Properties predicted by machine learning for materials that may not exist.

When As vacancy in Sn2As2Se6 [P21/c] (in the growth that favours it most) is calculated with ML-r2SCAN+rVV10 with HSE06 band edges (remark: further charges may be stable), the formation energy with Fermi level in mid gap is 0.60 eV.
When the point defect C_i in orthorhombic ordered CdTe0.25Se0.75 [Pmm2] (in the growth regime where the defect forms most readily) is calculated with ML-r2SCAN+rVV10 with HSE06 band edges (remark: further charges may be stable), the formation energy with Fermi level in mid gap is 4.85 eV.
We ran an ML model of the study of a defect (r2SCAN+rVV10, against HSE06's band edges, with one trapped carrier's self-interaction removed) on the point defect Y_Hg in orthorhombic Hg2MgS3 [Imm2] (remark: further charges may be stable) and found that its defect's formation energy in mid-gap, under the growth that favours it is 0.56 eV.
We ran an ML model of the study of a defect (r2SCAN, against HSE06's band edges, with one trapped carrier's self-interaction removed) on the point defect Al_Si in rhombohedral silicon carbide [R3m] (remark: further charges may be stable) and found that its defect's formation energy in mid-gap, under the growth that favours it is 0.77 eV.
When interstitial H in Ba2ZrO4 [I4/mmm] is calculated with an ML model of the study of a defect (r2SCAN, against HSE06's band edges) (remark: further charges may be stable), the defect's formation energy in mid-gap, under the growth that favours it is 0.65 eV.
We ran an ML model of the study of a defect (r2SCAN+rVV10, against HSE06's band edges) on the point defect H_i in tetragonal germanium diselenide [I-42d] (remark: further charges may be stable) and found that its defect's formation energy in mid-gap, under the growth that favours it is 1.48 eV.
We ran ML-r2SCAN+rVV10 with HSE06 band edges on interstitial H in Cd(OH)Cl [R3m] (in the growth that favours it most) (remark: further charges may be stable) and found that its formation energy with Fermi level in mid gap is 0.19 eV.
We ran an ML model of the study of a defect (r2SCAN, against HSE06's band edges) on the point defect B_N in orthorhombic ordered In0.25Al0.75N [Pmn2_1] (remark: further charges may be stable) and found that its defect's formation energy in mid-gap, under the growth that favours it is 6.43 eV.
When La on Ba's site in Ba3P2Se8 [P21/c] (in the growth that favours it most) is calculated with ML-r2SCAN+rVV10 with HSE06 band edges (remark: further charges may be stable), the formation energy with Fermi level in mid gap is 0.82 eV.
We ran an ML model of the study of a defect (r2SCAN, against HSE06's band edges) on the point defect In_Sn in orthorhombic Sn3Ti7O20 [Cmmm] (remark: further charges may be stable) and found that its defect's formation energy in mid-gap, under the growth that favours it is 0.49 eV.
When the point defect O_As in hexagonal ScAs3S6 [P6_3] (in the growth regime where the defect forms most readily) is calculated with ML-r2SCAN+rVV10 with HSE06 band edges (remark: further charges may be stable), the formation energy with Fermi level in mid gap is 1.83 eV.
When Al on Si's site in CuSi2P3 [Cc] (in the growth that favours it most) is calculated with ML-r2SCAN with HSE06 band edges (remark: further charges may be stable), the formation energy with Fermi level in mid gap is 0.23 eV.
We ran ML-r2SCAN with HSE06 band edges on the point defect In_Zn in hexagonal zinc selenide [P6_3mc] (in the growth regime where the defect forms most readily) (remark: further charges may be stable) and found that its formation energy with Fermi level in mid gap is 0.05 eV.
When interstitial Be in CdBeSe2 [Pmc21] (in the growth that favours it most) is calculated with ML-r2SCAN with HSE06 band edges (remark: further charges may be stable), the formation energy with Fermi level in mid gap is 2.01 eV.
We ran an ML model of the study of a defect (r2SCAN, against HSE06's band edges) on the point defect H_i in tetragonal MnY2O2Se2 [P-4m2] (remark: further charges may be stable) and found that its defect's formation energy in mid-gap, under the growth that favours it is 1.64 eV.
When the point defect Fe_i in monoclinic Mo3Bi10O24 [C2] is calculated with an ML model of the study of a defect (r2SCAN, against HSE06's band edges) (remark: further charges may be stable), the defect's formation energy in mid-gap, under the growth that favours it is 1.15 eV.
When the point defect S_As in orthorhombic FeAs4 [C222_1] (in the growth regime where the defect forms most readily) is calculated with ML-r2SCAN with HSE06 band edges (remark: further charges may be stable), the formation energy with Fermi level in mid gap is 0.73 eV.
We ran ML-r2SCAN+rVV10 with HSE06 band edges on the point defect Al_i in orthorhombic AlCa3As3 [Cmce] (in the growth regime where the defect forms most readily) (remark: further charges may be stable) and found that its formation energy with Fermi level in mid gap is 2.10 eV.
When the point defect C_As in trigonal GeSi2As [P-3m1] (in the growth regime where the defect forms most readily) is calculated with ML-r2SCAN with HSE06 band edges (remark: further charges may be stable), the formation energy with Fermi level in mid gap is 1.89 eV.
We ran ML-r2SCAN with HSE06 band edges on the point defect Al_Ga in tetragonal silver gallium selenide [I-42d] (in the growth regime where the defect forms most readily) (remark: further charges may be stable) and found that its formation energy with Fermi level in mid gap is 0.00 eV.
When the point defect H_i in monoclinic Zr3Sc2N6 [C2/m] (in the growth regime where the defect forms most readily) is calculated with ML-r2SCAN with HSE06 band edges (remark: further charges may be stable), the formation energy with Fermi level in mid gap is 0.23 eV.
We ran ML-r2SCAN+rVV10 with HSE06 band edges on the point defect Sb_Te in cubic strontium telluride [Fm-3m] (in the growth regime where the defect forms most readily) (remark: further charges may be stable) and found that its formation energy with Fermi level in mid gap is 0.59 eV.
When the point defect Ge_i in tetragonal zinc germanium phosphide [I-42d] (in the growth regime where the defect forms most readily) is calculated with ML-r2SCAN with HSE06 band edges (remark: further charges may be stable), the formation energy with Fermi level in mid gap is 4.16 eV.
When the point defect H_i in hexagonal boron nitride [P6_3mc] is calculated with an ML model of the study of a defect (r2SCAN, against HSE06's band edges) (remark: further charges may be stable), the defect's formation energy in mid-gap, under the growth that favours it is 5.40 eV.
We ran an ML model of the study of a defect (r2SCAN, against HSE06's band edges) on interstitial H in BaGeP2 [I-42d] (remark: further charges may be stable) and found that its defect's formation energy in mid-gap, under the growth that favours it is 1.25 eV.
When vanadium substituting for ruthenium in orthorhombic Ga2Ru [Fddd] (in the growth regime where the defect forms most readily) is calculated with ML-r2SCAN+rVV10 with HSE06 band edges (remark: further charges may be stable), the formation energy with Fermi level in mid gap is 0.53 eV.
We ran ML-r2SCAN+rVV10 with HSE06 band edges on the point defect V_Se in tetragonal ZnHgMg2Se4 [I-42m] (in the growth regime where the defect forms most readily) (remark: further charges may be stable) and found that its formation energy with Fermi level in mid gap is 2.14 eV.
When the point defect O_P in tetragonal HgMgSi2P4 [I-4] (in the growth regime where the defect forms most readily) is calculated with ML-r2SCAN with HSE06 band edges (remark: further charges may be stable), the formation energy with Fermi level in mid gap is 2.35 eV.
When the point defect Ga_Mg in orthorhombic SnMg3Se4 [Cmmm] is calculated with an ML model of the study of a defect (r2SCAN, against HSE06's band edges) (remark: further charges may be stable), the defect's formation energy in mid-gap, under the growth that favours it is 0.59 eV.
We ran an ML model of the study of a defect (r2SCAN, against HSE06's band edges, with one trapped carrier's self-interaction removed) on the point defect Cr_Ga in hexagonal gallium nitride [P6_3mc] (remark: further charges may be stable) and found that its defect's formation energy in mid-gap, under the growth that favours it is 0.93 eV.
We ran an ML model of the study of a defect (r2SCAN+rVV10, against HSE06's band edges) on the point defect Pd_Ag in monoclinic AgCsPSe3 [P2_1/c] (remark: further charges may be stable) and found that its defect's formation energy in mid-gap, under the growth that favours it is 0.91 eV.
We ran ML-r2SCAN with HSE06 band edges on interstitial H in Hf3N4 [I-43d] (in the growth that favours it most) (remark: further charges may be stable) and found that its formation energy with Fermi level in mid gap is 1.92 eV.